Machine-learning estimates, not calculations

Crystal & Theory & Ideal work of separation [J m⁻²] \\
\hline
tetragonal zirconium silicon selenide (001)/B2 thorium monotelluride (110) interface & ML-estimated r2SCAN+rVV10 & 1.06 \\
cubic lead fluoride (111)/trigonal actinium oxide (0001) interface & ML-estimated r2SCAN+rVV10 & 1.32 \\